# Output of a DFT surrogate (not simulated directly)

According to ML-DFT (r2SCAN), ZnBe2Se3 [Cc] has an optical dielectric constant calculated with r2SCAN of 5.9. According to ML-DFT (r2SCAN), BiMg2O6H3 [Cm] has an optical dielectric constant of 3.5. At the ML-DFT (r2SCAN) level, MoNO2F5 [P-1] shows an optical dielectric constant calculated with r2SCAN of 2.4. According to ML-hybrid DFT (HSE06), strontium cyanamide (SrCN2) [P63/mmc] has an optical dielectric constant of 2.9.